Learned estimates of DFT results for possibly hypothetical materials (not calculations)

Calculations on the Si0.8125Ge0.125Sn0.0625/Si0.15625Ge0.84375 interface, strained to Si0.75Ge0.25 (001) with ML-HSE06 with spin–orbit coupling (remark: this method failed a lab check) yield a hole barrier from the first layer into the second of -0.50 eV.